Approximate values from a learned model for real and hypothetical materials.

ML-r2SCAN run on Na10Ca10Mg3Zn18 (I4/mmm) finished: imaginary part of the interband dielectric function at 1 eV = 32